These calculated values have been blurred a little, so none is exact

{"formula": "monoclinic HfO2", "case": "F on O's site next to a vacancy of O", "xc": "approximate HSE06", "depth of the 0/-1 level below the CBM [eV]": 0.41}
{"formula": "zinc-blende SiGe", "sg": "F-43m", "case": "extra H atom between lattice sites and a single Ge vacancy on neighbouring sites, an ordered alloy", "xc": "approximate HSE06", "remark": "v_Ge–H_i(+1) can rearrange into a lower defect; v_Ge–H_i(0) can rearrange into a lower defect; at or just beyond a band edge in HSE06", "ε(+1/0) measured down from the conduction band edge [eV]": 0.99}
{"formula": "β-Ga2O3", "case": "C on O's site next to In on Ga's site", "xc": "approximate HSE06", "0/-1 level below the conduction band minimum [eV]": 0.08}